Bi2Se2ICl in P3m1
functional: ML-r2SCAN+rVV10
hole mass: 1.09 m_e

Sn(AsO$_{4}$)(OH) in #2
functional: ML-r2SCAN
hole mass: 3.7 m_e

Li$_{2}$CaGe$_{2}$Te$_{4}$ in #2, carriers: holes
functional: ML-HSE06 with spin-orbit coupling where it matters, averaged at 300 K, over all directions
mean hole mass in HSE06: 0.64 mₑ

Sc$_{4}$Si$_{2}$GeTe$_{3}$Se$_{7}$ in #164
functional: ML-r2SCAN+rVV10
hole mass: 0.95 m_e

TiNbVO$_{6}$ in #4
functional: an ML model of a calculation of effective masses (r2SCAN on HSE06's structure, without spin-orbit coupling)
mean hole mass: 9.0 mₑ

SrMo(BO$_{3}$)$_{2}$ in #2
functional: ML-r2SCAN+U
hole mass: 6.6 m_e

Sb4Se3S3 in Pmc21
functional: ML-r2SCAN+rVV10
hole mass: 1.18 m_e

LaYScIn$_{3}$Se$_{6}$ in #12
functional: ML-r2SCAN+rVV10
hole mass: 0.253 m_e

Ge$_{4}$H$_{8}$SbF$_{4}$N$_{5}$ in #2
functional: ML-r2SCAN+rVV10
hole mass: 2.00 m_e

KNaLi$_{2}$O$_{12}$ in #2
functional: ML-r2SCAN+rVV10
hole mass: 6.0 m_e

Cu$_{3}$FrF$_{8}$ in #2
functional: ML-r2SCAN
hole mass: 7.4 m_e

Cs$_{3}$InSb$_{4}$S$_{4}$ in #12
functional: ML-r2SCAN
hole mass: 1.70 m_e